Estimates, from a fitted model

Columns: ML-estimated energy gap [electronvolts]; ML-estimated shear modulus [GPa]
In0.99Ga0.01P0.02As0.98 0.44 29
thallium indium tin selenide Tl0.9In0.77Sn0.23Se2 1.65 13
lead barium sulfide Pb0.99Ba0.01S 0.43 30
Sr3Sb0.25Bi0.75BO3 (P63/mmc) 2.31 31
Er3Mg0.3Hg0.2GeS7 2.51 32
rubidium zirconium silver oxide Rb2ZrAg2O4 2.95 19
AlTlS2 2.74 16
CoI1.88O6Cl0.12 3.64 18